Neural-network predictions for real and hypothetical materials (not first-principles results):

With ML-r2SCAN and HSE06, we obtain for Cs2RbScF6 (space group Fm-3m) a high-frequency dielectric constant of 2.13.